Estimated by a model fitted to DFT

Task: estimate the estimated HSE06 result for K on the In site paired with Zn replacing a Ga atom in In0.5Ga0.5As, with In and Ga in alternate (001) planes (the real alloy is mostly random).
Answer: binding energy evaluated at the valence band's top 0.29 eV

Task: estimate the ML-predicted HSE06 result for the Ag_Hf-Ta_Hf complex in ferroelectric orthorhombic HfO2.
Answer: binding energy of the neutral pair 4.18 eV

Q: What does surrogate HSE06 give for the Mg_Al-Se_O pair in θ-Al2O3?
A: The fixed-charge binding energy for Mg_Al(0) + Se_O(+2) → Mg_Al–Se_O(+2) is 2 eV.

Q: What does surrogate HSE06 give for Cu substituting for Zr adjacent to one Cu atom in place of a host Zr atom in HfZrO4 (space group Pc) (an ordered alloy)?
A: The stabilization energy of the pair in Cu_Zr(-1) + Cu_Zr(-1) → Cu_Zr–Cu_Zr(-2) is 1.06 eV.

Q: What does ML-estimated HSE06 give for substitutional molybdenum on the gallium sublattice next to a gallium vacancy in β-Ga2O3 (space group C2/m)?
A: The binding energy evaluated at the conduction band's bottom is 0.49 eV.

Task: estimate the ML-estimated HSE06 result for the B_Cu-V_O pair in cuprite Cu2O.
Answer: binding energy (positive if they attract) (Fermi level at the conduction band's bottom) 0.13 eV

Q: What does surrogate HSE06 give for Ca substituting for Ga next to a single C atom replacing N in hexagonal GaN?
A: The complex binding energy, C_N(0) + Ca_Ga(-1) → C_N–Ca_Ga(-1) is 0.41 eV.

Task: estimate the estimated HSE06 result for yttrium in place of one boron atom beside substitutional selenium on the nitrogen sublattice in bulk hexagonal BN.
Answer: binding energy of the +1 complex 0.53 eV

Task: estimate the surrogate HSE06 result for Cd on Si's site next to a vacancy of Si in β-Si3N4.
Answer: binding energy (attraction positive) for Cd_Si(+1) + v_Si(0) → Cd_Si–v_Si(+1) 2.62 eV

Q: What does ML-HSE06 give for the nearest-neighbour pair of substitutional N on the C site and the Co interstitial in diamond (C)?
A: The binding energy (positive if they attract) (N_C(+1) + Co_i(+1) → N_C–Co_i(+2)) is -1.23 eV.

Q: What does surrogate HSE give for Y on Si's site next to interstitial vanadium (V, which isn't a vacancy) in alpha-quartz SiO2 (space group P3221)?
A: The binding energy (positive if they attract) (between neutral defects) is 5.29 eV.

Task: estimate the ML-HSE06 result for a P atom occupying a Zr site beside La in place of one Zr atom in baddeleyite (ZrO2).
Answer: binding energy evaluated at the host's own trapped hole's level 0.5 eV

Q: What does estimated HSE06 give for a complex of an interstitial Fe atom and N on the O sublattice at nearest-neighbour separation in wurtzite ZnO?
A: The complex binding energy with E_F at the valence band's top is -0.37 eV.

Task: estimate the surrogate HSE06 result for an empty Si lattice site adjacent to Au at a site normally held by Si in zinc-blende SiGe (space group F-43m) (an ordered alloy).
Answer: defect-pair binding energy for Au_Si(-1) + v_Si(-1) → Au_Si–v_Si(-2) 0.47 eV

Task: estimate the estimated HSE06 result for Bi on Ge's site next to interstitial Co in diamond-cubic Ge.
Answer: binding energy (positive if they attract) (between neutral defects) -0.09 eV

Q: What does surrogate HSE06 give for Hf on Al's site next to interstitial Cl in wurtzite AlN?
A: The neutral complex dissociation energy is 2.98 eV.

Task: estimate the surrogate HSE06 result for the nearest-neighbour pair of an extra H atom between lattice sites and interstitial Cr in 3C-SiC.
Answer: binding energy associated with Cr_i(0) + H_i(+1) → Cr_i–H_i(+1) 1.77 eV

Task: estimate the ML-estimated HSE06 result for one Ca atom in place of a host Zn atom paired with Ga on the S sublattice at nearest-neighbour distance in zinc-blende ZnS.
Answer: binding energy (positive if they attract) (Ca_Zn(0) + Ga_S(-1) → Ca_Zn–Ga_S(-1)) -0.07 eV

Q: What does ML-estimated HSE06 give for a B atom occupying a Zn site paired with C in place of one Zn atom in ZnTe (space group F-43m)?
A: The association energy for B_Zn(+1) + C_Zn(+2) → B_Zn–C_Zn(+3) is -0.25 eV.

Task: estimate the surrogate HSE06 result for the K_Al-Mg_La complex in rhombohedral LaAlO3.
Answer: binding energy (positive if they attract) (K_Al(+2) + Mg_La(0) → K_Al–Mg_La(+2)) 1.6 eV

Q: What does ML-estimated HSE06 give for a copper interstitial next to interstitial fluorine in tetragonal SrTiO3 (space group I4/mcm)?
A: The binding energy (positive if they attract) (Cu_i(+2) + F_i(-1) → Cu_i–F_i(+1)) is 0.31 eV.

Q: What does estimated HSE06 give for Se on Si's site next to interstitial Cu in silicon?
A: The binding energy (Fermi level at mid-gap) is 0.31 eV.